Within ML-r2SCAN, Zn8In3Sb9Pd4 in P-4m2 is found to have a predicted band gap of 0.00 eV. Within ML-r2SCAN, LaPtAlSi2 in I4mm is found to have a predicted band gap of 0.00 eV. Ce2SiSb in Cmcm was studied in ML-r2SCAN, where its predicted band gap equals 0.00 eV. Mg17Si12 (magnesium silicide) in I-43m was studied in ML-r2SCAN, where its predicted band gap equals 0.00 eV. KRbYb2H16N8 in C2/c was studied in ML-r2SCAN, where its predicted band gap equals 0.46 eV. Within ML-r2SCAN, Ga2Sn2O3 in P-3 is found to have a predicted band gap of 0.00 eV. Ca4Y12Cu3At15Ir2 in P3m1 was studied in ML-r2SCAN+rVV10, where its predicted band gap equals 0.00 eV. Within ML-r2SCAN, intermetallic Cr4Ni15Ga in P6_3/mcm is found to have a predicted band gap of 0.00 eV.